# A fitted model's guesses (not simulated directly)

Q: What does ML-HSE06 hybrid DFT give for PdSrPbF6 (Aea2, no. 41)?
A: The electronic dielectric constant is 2.76.

Q: What does ML-r2SCAN and PBEsol+U give for TiCr3AlSe8 (R3m, no. 160)?
A: The electronic dielectric constant is 12.9.

Q: What does ML-r2SCAN+U and HSE06 give for Co5Nb2TiMgO13 (C2221, no. 20)?
A: The electronic dielectric constant is 4.63.

Task: estimate the ML-HSE06 hybrid DFT result for CaGeP2O8 (P21, no. 4).
Answer: electronic dielectric constant 2.73

Task: estimate the ML-r2SCAN meta-GGA result for FAsP (P21/c).
Answer: electronic dielectric constant 6.07

Task: estimate the ML-r2SCAN+U and HSE06 result for Li2Fe3WO8 (P3m1).
Answer: electronic dielectric constant 5.04

Q: What does ML-r2SCANh give for Ca4O5H2 (P-3m1, no. 164)?
A: The electronic dielectric constant is 3.02.

Task: estimate the ML-r2SCAN and r2SCAN+rVV10 result for KCeS2 (R-3m).
Answer: electronic dielectric constant 4.50